Machine-learning estimates, not calculations

According to estimated r2SCAN+rVV10, I4/mcm Ta2Si(211) on Im-3m Na(111) has a work of separation of 1.3 J/m².
At the estimated r2SCAN+rVV10 level, P63/mcm Ti5Si3(0001) on Fd-3m C(111) (remark: this method failed a lab check: work of separation) shows a work of separation of 5.1 J/m².
At the estimated r2SCAN+rVV10 level, Fd-3m LaMg2(111) on I-42m Cu2ZnSiTe4(103) (remark: this method failed a lab check: work of separation) shows a work of separation of 2.2 J/m².
At the estimated r2SCAN+rVV10 level, Fm-3m LaSb(100) on C2/m Zn2V2O7(021) (remark: this method failed a lab check: work of separation) shows a work of separation of 1 J/m².
According to estimated r2SCAN+rVV10, a NbAu2(11-20)/Ir2P(100) stack has a work of separation of 5.2 J/m².
According to estimated r2SCAN+rVV10, a Sb2Te(0001)/CaCd2P2(0001) stack (remark: this method failed a lab check: work of separation) has a work of separation of 0.6 J/m².
According to estimated r2SCAN+rVV10, a NbAs2(20-1)/TiSi2(001) (Cmcm) stack has a work of separation of 2.5 J/m².
According to estimated r2SCAN+rVV10, Pmmn RuB2(110) on P-6m2 MoC(11-20) has a work of separation of 4.3 J/m².